Within ML-DFT (r2SCAN), Hf$_2$PdPt$_9$ (P4/mmm) is found to have an interband ε2 (0.75 eV) of 44.6.
ordered Ba$_{0.25}$Ca$_{0.75}$NbIr$_2$Ru (P-3m1) was studied in ML-DFT (r2SCAN), where its interband ε2 (0.75 eV) equals 39.9.
Li$_2$NiSn$_2$Pd (C2/m) was studied in ML-DFT (r2SCAN), where its interband ε2 (0.75 eV) equals 37.8.
Within ML-DFT (r2SCAN), MgScZn$_2$ (Cmcm) is found to have an interband ε2 (0.75 eV) of 42.2.
Within ML-r2SCAN+rVV10, Y$_4$Cu$_3$AgSb$_5$P$_7$ (P3) is found to have an interband ε2 (0.75 eV) of 20.5.
ordered Hf$_{0.25}$Zr$_{0.75}$Mo$_3$ (P4/mmm) was studied in ML-DFT (r2SCAN), where its interband ε2 (0.75 eV) equals 47.9.
Within ML-DFT (r2SCAN), SrAl$_2$Sn$_2$ (Cmcm) is found to have an interband ε2 (0.75 eV) of 21.4.
Ni$_4$Cu$_7$Zn (P-1) was studied in ML-DFT (r2SCAN), where its interband ε2 (0.75 eV) equals 40.2.